Crystal  Space group  Functional  Result
Sr$_3$Tm$_4$O$_9$  No. 74  ML-r2SCAN meta-GGA  vibrational energy at 0 K 51.5 meV atom⁻¹
C$_8$H$_{12}$Ag$_2$FeN$_4$O$_2$S$_2$  No. 14  ML-r²SCAN+rVV10 shifted to the HSE06 gap  long-wavelength Δn 0.138